None of the values below was calculated or measured; each is a machine-learned estimate of what the named method would yield. Some random noise has been added.

The ML-predicted HSE06 data give the binding energy (drop in energy from two distant neutral defects to one neutral pair) for a pair of adjacent defects in θ-Al2O3 comprising a single Nb interstitial and the Pd interstitial as 1.4 eV.
Density functional theory with ML-predicted HSE06 puts the pair binding energy (energy of the isolated neutral defects minus that of the neutral pair) for a complex of a single P atom replacing B and a single Mg atom replacing B at nearest-neighbour separation in BN (P63/mmc) at 5.0 eV.
With ML-predicted HSE06, the defect binding energy (pair and separate parts all uncharged, positive means bound) for a vacancy on the Zn sublattice adjacent to the Be-on-Zn substitution in zinc-blende ZnS is 0.8 eV.
This section concerns a single Ba atom replacing Si in the first coordination shell of a vacancy left by a missing N atom in β-Si3N4, whose neutral-pair binding energy in ML-predicted HSE06 is about 7.0 eV.
[ML-predicted HSE06] The pair binding energy for an extra Zr atom between lattice sites next to Sc at an interstitial site in MoS2 (P63/mmc) (remark: all defects neutral) is about 0.94 eV.
The binding energy obtained with ML-predicted HSE06 for the first-neighbour pair formed by an extra Ag atom on the monolayer and H substituting for Se in monolayer WSe2 (remark: all defects neutral) is 2.1 eV.
ML-predicted HSE06 predicts the pairwise binding energy for MoS2 (P63/mmc) containing a vacant Mo site and the Bi_Mo substitutional defect as nearest neighbours (remark: all defects neutral) to be 1.1 eV.
The binding energy (drop in energy from two distant neutral defects to one neutral pair) for the nearest-neighbour configuration of La occupying one Ga site and Si substituting for O in β-Ga2O3, according to ML-predicted HSE06, is about -0.8 eV.
With exchange and correlation described by ML-predicted HSE06, the neutral-pair binding energy for the Mn-on-Si substitution with a single N vacancy as its nearest neighbour in β-Si3N4 is 4.2 eV.
For a defect pair in hafnon, HfSiO4 with the Au_i defect next to Ru on the Hf sublattice, we find the ML-predicted HSE06 binding energy (drop in energy from two distant neutral defects to one neutral pair) to be 2.3 eV.
With exchange and correlation described by ML-predicted HSE06, the defect-pair binding energy (all species neutral, positive for attraction) for the Sb-on-C substitution with interstitial Zr as its nearest neighbour in SiC (P63mc) is 0.8 eV.
The ML-predicted HSE06 pairing energy (isolated neutral defects minus neutral pair, positive if bound) for a pair of adjacent defects in Sc2O3 comprising an extra Nb atom between lattice sites and a single Al atom replacing Sc is 0.54 eV.
ML-predicted HSE06 predicts the pair binding energy (energy of the isolated neutral defects minus that of the neutral pair) for a single Ni atom replacing Ca directly beside one Mn atom in place of a host Ca atom in fluorite CaF2 to be 1.3 eV.
The ML-predicted HSE06 data give the neutral binding energy (referenced to the two isolated neutral defects, positive if pairing is favoured) for the nearest-neighbour pair of substitutional Li on the Ti site and H substituting for O in anatase TiO2 as about 1.3 eV.
